Estimates for ideal, clean interfaces

When HfIr3(100) [Pm-3m]/Ni3P(100) [I-4] is calculated with ML-estimated r²SCAN+rVV10, the separation work is 4.45 J m⁻².
We ran ML-estimated r²SCAN+rVV10 on NiTe2(0001) [P-3m1]/TbZn(111) [Pm-3m] and found that its separation work is 2.47 J m⁻².